Estimates, from a fitted model

For each compound: ML-estimated heat conductivity [W/(m K)]; ML-estimated formation enthalpy [eV/atom]; ML-estimated volume per atom [Å³]; ML-estimated incompressibility [GPa]
SrTe0.95S0.05, 3.88 -2.0 36.2 38
FN0.8Na0.2Sr2, 1.67 -2.0 20.8 55
Ba0.5Sr0.5F2, 3.56 -4.2 17.98 60
LaTlRh, 10.9 -0.60 23.4 77
Sn0.89Sb0.11O2, 28.6 -1.9 11.85 200
Ag1 As1 Se3 Zn1, 0.494 -0.33 23.3 36
Sn0.94Sb0.06, 21.8 -0.04 28.1 49
YMn3F9, 1.90 -3.4 13.18 80
Tl9SbO6, 0.79 -0.76 22.1 25
O2 Pb1 Sn1, 3.03 -1.4 18.60 31
PtSe1.88S0.12, 4.12 -0.36 20.3 51
Ag1 B1 S2 (P-3m1, No. 164), 1.34 -0.36 18.01 44
Gd3Y4.8Tb0.2O12, 4.20 -3.9 15.07 140
Sc1 Se3 Tb1, 1.24 -2.0 23.8 70
Ag5 Na1 Te3 (P4_2/mnm, No. 136), 0.221 -0.28 24.4 40
ZnGeP1.25As0.75, 11.3 -0.25 20.9 76
Cu0.68Ag0.3In0.5Ga0.5Te2, 1.74 -0.33 29.1 44
Ce3 Ge3 Nb2 O8 Se6, 1.41 -2.2 18.61 66
TbYO3, 3.12 -3.9 14.36 150
Y3Sc5S12, 2.15 -2.3 21.1 78
Cs1 Dy1 Te2, 1.18 -1.6 38.8 29
Rb0.6Cs0.4Cl, 0.95 -2.3 36.3 17
Ba21 Bi18 Cd4, 0.64 -1.0 40.4 31
Ge0.94Ga0.06 (Fd-3m, No. 227), 10.0 0.01 22.8 69
Br7 Ga2 Sb1 Sn4, 0.61 -0.71 31.5 20
B3 Fe1 O10 Sr4 (Cm, No. 8), 2.50 -2.9 12.49 90
RbTbBi4S8, 0.55 -0.8 26.4 39
EuGeTe3, 0.81 -0.8 32.5 28
La1 Mn2 Na1 O6, 3.11 -2.5 10.87 170
K3SbS3 (potassium thioantimonite), 1.06 -1.1 30.2 18
Rb2ZrO3 (rubidium zirconate), 1.56 -2.8 19.69 51
In1 Se3 Tl3, 0.357 -0.46 29.5 20